# Approximate values from a learned model (not simulated directly)

Q: What does ML-r2SCAN meta-GGA give for a (0001)-oriented Sc2Tc3Ge surface [P63/mmc, hexagonal]?
A: The work function is 3.45 eV.

Q: What does ML-r2SCAN+rVV10 with HSE06 band edges give for a Co2MnSn(100) [Fm-3m] contact on Sm2O2Te(102) [I4/mmm], fit 3 (remark: this method failed a lab check; 4f levels left out)?
A: The electron barrier is 0.72 eV.

Task: estimate the ML-r2SCAN meta-GGA result for a (111)-oriented Ti2Pd2Pt5 surface [C2/m, monoclinic].
Answer: surface energy 2.00 J/m2

Task: estimate the ML-r2SCAN meta-GGA result for Sr2CaY2Zr3O12 [P1, triclinic].
Answer: mean lattice thermal conductivity with one isotope of each element at 300 K by the Boltzmann equation in r2SCAN 2.26 W/(m K)

Q: What does ML-r2SCAN meta-GGA give for amorphous SiO2/HfO2 with an oxide layer of 75% Tl and 25% Ge (remark: a learned potential made the glass; this method failed a lab check; the HfO2 is largely crystalline)?
A: The threshold shift is -1.059 V.

Q: What does ML-r2SCAN meta-GGA give for glassy Al0.71Y0.15Si0.14Ox (remark: a learned potential made the glass)?
A: The formation energy is -3.20 eV/atom.

Task: estimate the ML-r2SCAN with HSE06's shift result for amorphous As11Se78Te11 (remark: a learned potential made the glass; this method failed a lab check).
Answer: predicted Tauc gap 1.20 eV

Q: What does ML-r2SCAN+rVV10 give for bilayer Au2Te3O10 (remark: this method failed a lab check)?
A: The work of separation is 0.583 J/m².

Q: What does ML-RPBE give for a (0001)-oriented Nb2In2C surface [P63/mmc, hexagonal]?
A: The adsorption energy of CO by RPBE is -0.01 eV.

Task: estimate the ML-r2SCAN meta-GGA result for lanthanum in aluminum at 450 K.
Answer: free energy of segregation to grain boundaries -1.82 eV

Q: What does ML-r2SCAN+rVV10 with HSE06 band edges give for a La(0001) [P63/mmc] contact on SnF4(001) [I4/mmm] (remark: this method failed a lab check)?
A: The electron barrier is -0.09 eV.

Task: estimate the ML-r2SCAN meta-GGA result for AgFeSn [P63/mmc, hexagonal].
Answer: phonon-limited resistivity at 300 K 52 μΩ cm

Q: What does ML-r2SCAN meta-GGA give for Sc3MnGa2 [P4/mmm, tetragonal]?
A: The predicted band gap is 0.00 eV.

Q: What does ML-r2SCAN meta-GGA give for the crystalline SnC/a-Al2O3 interface, with 7 O/nm² at the interface (remark: a learned potential made the glass; this method failed a lab check)?
A: The effective work function is 4.74 eV.

Q: What does ML-r2SCAN meta-GGA give for (Tb,In)Ox-inserted amorphous SiO2/HfO2 (inserted cations: 75% Tb, 25% In) (remark: a learned potential made the glass; this method failed a lab check; the HfO2 is largely crystalline)?
A: The threshold shift is -0.342 V.

Task: estimate the ML-r2SCAN with HSE06 band edges result for an Ag vacancy (V_Ag) in wurtz-stannite AgCd2GaS4 (at the chemical potential limit most favorable to the defect) (remark: further charges may be stable).
Answer: formation energy with Fermi level in mid gap 0.48 eV

Q: What does ML-r2SCAN meta-GGA give for a (010)-oriented Na3TaO4 surface [C2/m, monoclinic]?
A: The ionization energy is 4.59 eV.

Task: estimate the ML-r2SCAN meta-GGA result for the crystalline Nb3VN4/a-HfSiO4 interface, with 4.5 O/nm² at the interface (remark: a learned potential made the glass; this method failed a lab check).
Answer: effective work function 5.28 eV

Q: What does ML-r2SCAN meta-GGA give for a (11-23)-oriented Ca4BeS5 surface [R3m, rhombohedral]?
A: The surface energy is 0.50 J/m2.

Task: estimate the ML-HSE06 + spin-orbit coupling result for the In0.5625Ga0.4375As0.125Sb0.875/In0.25Ga0.75As0.5625Sb0.4375 heterojunction, strained to Al0.4375Ga0.5625Sb (001) (remark: this method failed a lab check).
Answer: hole barrier from the first layer into the second 0.22 eV

Q: What does ML-r2SCAN with HSE06 band edges give for Cu on the As site (Cu_As) in HfAs8O18 [C2/c, monoclinic] (remark: further charges may be stable)?
A: The transition level above valence band (+1/0) is 1.05 eV.

Q: What does ML-r2SCAN+rVV10 give for a C(110) [Fd-3m]/V2AlC(0001) [P63/mmc] junction (remark: this method failed a lab check)?
A: The work of separation is 6.26 J/m².

Task: estimate the ML-r2SCAN+rVV10 with HSE06 band edges result for a MnO2(100) [P42/mnm]/Zn2PN3(100) [Cmc21] heterostructure.
Answer: valence offset (film less substrate) -0.83 eV

Q: What does ML-r2SCAN+U give for the (110) surface of Na2CoCu3O6 [C2/c] (from the bulk band edges)?
A: The ionization energy is 4.80 eV.